* Mg2Fe(PO4)2 in P2_1/c, (11-1)-oriented surface, from the bulk band edges: ML-r²SCAN+U ionization energy 6.00 eV
* Sc(SeO3)Cl in Pnma, (001)-oriented surface, from the bulk band edges: ML-HSE06 hybrid DFT ionization energy 8.58 eV
* Ba2TiP4PtO16 in Cm, (20-1)-oriented surface, from the bulk band edges: ML-r2SCAN meta-GGA ionization energy 7.33 eV
* YAgSiS4 in Imma, (011)-oriented surface, from the bulk band edges: ML-r2SCAN meta-GGA ionization energy 4.84 eV
* BiVO4 in I4_1/amd, (100)-oriented surface, from the bulk band edges: ML-r2SCAN meta-GGA ionization energy 7.71 eV
* MgHf3S7 in Pnma, (110)-oriented surface, from the bulk band edges: ML-r²SCAN+U ionization energy 6.45 eV
* Sr2GeO4 in I4/mmm, (100)-oriented surface, from the bulk band edges: ML-HSE06 hybrid DFT ionization energy 5.56 eV
* BaNi2O3 in Cmmm, (101)-oriented surface, from the bulk band edges: ML-r2SCAN meta-GGA ionization energy 3.74 eV
* K2Sc4Cu4Se9 in C2/m, (31-1)-oriented surface, from the bulk band edges: ML-r2SCAN meta-GGA ionization energy 4.27 eV
* ZnCo3O6 in C2/m, (001)-oriented surface, from the bulk band edges: ML-r²SCAN+U ionization energy 5.62 eV
* Te2S5 in P2/c, (110) surface, from the bulk band edges: ML-r2SCAN meta-GGA ionization energy 5.49 eV
* TiSe2O5 in C2/c, (100)-oriented surface, from the bulk band edges: ML-r²SCAN+rVV10 ionization energy 5.93 eV
* Mg2CdZn2Te5 in I-4m2, (100)-oriented surface, from the bulk band edges: ML-r²SCAN+rVV10 ionization energy 5.64 eV
* Ca4PSbSe in Cmcm, (110) surface, from the bulk band edges: ML-HSE06 hybrid DFT ionization energy 2.85 eV
* Zn2SiS5 in Imm2, (100)-oriented surface, from the bulk band edges: ML-r2SCAN meta-GGA ionization energy 6.08 eV
* BaPrAlZnTe4 in P21/m, (001) surface, from the bulk band edges: ML-r²SCAN+rVV10 (remark: 4f levels left out) ionization energy 4.25 eV
* MnNBr3 in C2/m, (010)-oriented surface, from the bulk band edges: ML-r2SCAN meta-GGA ionization energy 6.65 eV
* MgNbBiO6 in Pmmm, (001)-oriented surface, from the bulk band edges: ML-r²SCAN+rVV10 ionization energy 7.46 eV
* Ba5Sb8S17 in C2/c, (101)-oriented surface, from the bulk band edges: ML-HSE06 hybrid DFT ionization energy 5.24 eV
* RaNaOF in P4/nmm, (106)-oriented surface, from the bulk band edges: ML-r2SCAN meta-GGA ionization energy 3.12 eV
* NaPrMo2O8 in I-4, (100)-oriented surface, from the bulk band edges: ML-r2SCAN meta-GGA (remark: 4f levels left out) ionization energy 7.88 eV
* BaY2NiO5 in Pnma, (201) surface, from the bulk band edges: ML-HSE06 hybrid DFT ionization energy 5.05 eV
* Cd2MgRhO6 in Fm-3m, (111)-oriented surface, from the bulk band edges: ML-HSE06 hybrid DFT ionization energy 6.25 eV
* K2ZrTe3O12 in R-3m, (10-11)-oriented surface, from the bulk band edges: ML-HSE06 hybrid DFT ionization energy 6.81 eV
* Ti3O5 in Cc, (010)-oriented surface, from the bulk band edges: ML-HSE06 hybrid DFT ionization energy 4.51 eV
* NaGaBr4 in Pnna, (001)-oriented surface, from the bulk band edges: ML-HSE06 hybrid DFT ionization energy 7.99 eV
* Ca2AgAuO4 in Cmce, (100)-oriented surface, from the bulk band edges: ML-HSE06 hybrid DFT ionization energy 5.22 eV
* BaMg2(BO3)2 in P-1, (1-12)-oriented surface, from the bulk band edges: ML-r2SCAN meta-GGA ionization energy 5.94 eV
* KGeO(PO4) in Pna2_1, (110)-oriented surface, from the bulk band edges: ML-r2SCAN meta-GGA ionization energy 7.49 eV
* LiTlGaSbO6 in R3, (10-14) surface, from the bulk band edges: ML-HSE06 hybrid DFT ionization energy 8.56 eV
* YGaO3 in R-3, (21-34)-oriented surface, from the bulk band edges: ML-r2SCAN meta-GGA ionization energy 6.05 eV
* MgAl2SiP4 in I-4, (211)-oriented surface, from the bulk band edges: ML-r²SCAN+rVV10 ionization energy 5.82 eV